Surrogate-model predictions

formula; symmetry; case; functional; remark; result
InGaZnO4; P2/m; substitutional niobium on the indium sublattice beside aluminum in place of one gallium atom, an ordered alloy; ML-estimated HSE06; -; binding energy when E_F lies at mid-gap 0.04 eV
4H-SiC; P63mc; Be interstitial adjacent to one Cr atom in an interstitial position; estimated HSE06; -; energy lowering upon pairing, Be_i(0) + Cr_i(0) → Be_i–Cr_i(0) 1.3 eV
monoclinic ZrO2; -; single Be atom replacing Zr next to the Sc-on-Zr substitution; ML-estimated HSE06; -; stabilization energy of the pair in Be_Zr(0) + Sc_Zr(-1) → Be_Zr–Sc_Zr(-1) 0.57 eV
HfZrO4; Pc; La on the Hf site next to interstitial Mn, an ordered alloy; surrogate HSE06; -; pair binding energy at total charge -3 0.13 eV
germanium; -; Cl_Ge-N_Ge complex; ML-predicted HSE06; -; binding energy (positive if they attract) (Fermi level at the valence band's top) 2.29 eV
alpha-Al2O3; R-3c; Ti_Al substitutional defect paired with the Fe_Al substitutional defect at nearest-neighbour distance; ML-HSE06; -; neutral binding energy 0.62 eV
HfO2; -; Fe_int in the +2 charge state, polar orthorhombic; surrogate r2SCAN; -; activation energy for migration 2.69 eV
zinc-blende GaAs; F-43m; F_As-Te_As complex; ML-HSE06; -; neutral binding energy 0.59 eV
zircon, ZrSiO4; -; first-neighbour pair formed by In occupying one Si site and an empty Si lattice site; ML-predicted HSE06; -; fixed-charge binding energy for In_Si(-1) + v_Si(-1) → In_Si–v_Si(-2) 0.22 eV
α-quartz SiO2; -; single P atom replacing Si adjacent to Se on the O sublattice; ML-HSE06; -; fixed-charge binding energy (q = +2) -1.09 eV
β-Si3N4; -; nearest-neighbor pair of Ta on the Si site and Si substituting for N; estimated HSE06; -; complex binding energy, Si_N(+2) + Ta_Si(+1) → Si_N–Ta_Si(+3) 0.29 eV
rock-salt MgO; -; La-on-Mg substitution immediately neighbouring the Sn-on-Mg substitution; ML-HSE06; shallow levels aren't counted; transition level above valence band (0/-1) 6.27 eV
β-Ga2O3; C2/m; complex of Ni in place of one Ga atom and a C interstitial; ML-predicted HSE06; shallow levels aren't counted; position of the +1/0 level above the VBM 2.95 eV
C-type Y2O3; -; Sr on Y's site next to interstitial Co; ML-HSE06; shallow levels aren't counted; thermodynamic 0/-1 level above the valence band 4.54 eV
TaN; P-6m2; substitutional Sc on the Ta sublattice diffusing with a Ta vacancy, WC-type; surrogate r2SCAN; -; migration barrier 3.71 eV
wurtzite AlN; P63mc; interstitial Li atom as a nearest neighbour of the In-on-Al substitution; ML-estimated HSE06; -; charge-neutral pair binding energy 0.16 eV
hafnon, HfSiO4; -; Ga_Hf-Mo_Si pair; ML-predicted HSE06; -; binding energy (positive if they attract) (Ga_Hf(-1) + Mo_Si(0) → Ga_Hf–Mo_Si(-1)) 0.46 eV
bixbyite In2O3; -; Si occupying one O site immediately neighbouring F on the O sublattice; ML-estimated HSE06; shallow levels aren't counted; (+1/0) level measured from the valence band maximum 2.09 eV
Cu2O; Pn-3m; complex of a Co atom at an interstitial site and a Cr_i interstitial; ML-predicted HSE06; shallow levels aren't counted; energy of the +2/+1 transition below the conduction band bottom 1.41 eV
wurtzite GaN; -; La substituting for Ga paired with C at a site normally held by N at nearest-neighbour distance; ML-estimated HSE06; shallow levels aren't counted; thermodynamic charge transition level (+1/0) from the valence band 0.57 eV
B4 ZnO; -; complex of a Ca_Zn substitution and Mg on the Zn site; ML-predicted HSE06; -; binding energy (positive if they attract) (Fermi level at the valence band's top) -0.02 eV
BN; F-43m; Lu_B–V_B complex in the -3 charge state, zinc-blende; estimated HSE06; -; migration barrier 3.82 eV
zinc-blende ZnSe; F-43m; Ta_Zn substitution beside Ga at a Zn site; surrogate HSE06; -; Fermi-level-dependent binding energy at the valence band's top -0.21 eV
2H-WSe2; -; La substituting for W as a nearest neighbour of one Co atom in an interstitial position; surrogate HSE06; -; binding energy (positive if they attract) (La_W(-2) + Co_i(+1) → La_W–Co_i(-1)) 1.01 eV
cubic BAs; -; N substituting for As paired with a F_i interstitial; estimated HSE06; -; pair binding energy at total charge -1 0.77 eV
zinc-blende CdTe; -; complex of Na on the Cd site and Sn in place of one Cd atom; surrogate HSE06; -; binding energy (positive if they attract) (Na_Cd(-1) + Sn_Cd(+2) → Na_Cd–Sn_Cd(+1)) 0.62 eV
bixbyite Sc2O3; -; C_O substitutional defect and a single Cu atom replacing Sc on neighbouring sites; ML-predicted HSE06; -; energy released by the reaction C_O(0) + Cu_Sc(-2) → C_O–Cu_Sc(-2) 1.31 eV
anatase TiO2; -; Ba(i) carrying total charge +2; estimated r2SCAN; -; energy barrier for diffusion (excluding formation) 1.13 eV
2H-MoS2; -; F at a site normally held by S as a nearest neighbour of one Ga atom in place of a host Mo atom; surrogate HSE06; -; binding energy (positive if they attract) (F_S(0) + Ga_Mo(-2) → F_S–Ga_Mo(-2)) 1.6 eV
zinc-blende gallium(III) phosphide; F-43m, No. 216; Ga-site Zn paired with vanadium at an interstitial site; ML-estimated DFT-HSE06; -; pair binding energy (Zn_Ga (q = -1) + vanadium_i (q = +1) ⇌ (Zn_Ga-vanadium_i) (q = 0), > 0 is attractive) 0.65 eV
zinc-blende ZnS; F-43m; 1NN complex of Ga substituting for Zn with Cu substituting for Zn; ML-estimated HSE06; -; complex binding energy for total charge 0 0.53 eV
rutile GeO2; -; nearest-neighbor pair of a sodium interstitial and a missing germanium atom; estimated HSE06; -; binding energy (positive if they attract) (v_Ge(-1) + Na_i(+1) → v_Ge–Na_i(0)) 2.02 eV